Estimates from a network trained on simulations for real and hypothetical materials (not simulated directly)

Task: estimate the ML-r²SCAN result for monoclinic RbAu(SO<sub>4</sub>)<sub>2</sub> (P2<sub>1</sub>/c, #14).
Answer: CBM effective mass 15.9 m₀

Task: estimate the ML-r²SCAN+U+rVV10 result for monoclinic Cs<sub>5</sub>Ti<sub>5</sub>I<sub>18</sub>Br<sub>2</sub> (P2/c, #13).
Answer: CBM effective mass 8.0 m₀

Task: estimate the ML-r²SCAN+U result for monoclinic YScNi<sub>2</sub>O<sub>5</sub> (C2, #5).
Answer: CBM effective mass 3.3 m₀

Q: What does ML-r²SCAN give for trigonal SrIrSbO<sub>6</sub> (P-31c, #163)?
A: The CBM effective mass is 11.2 m₀.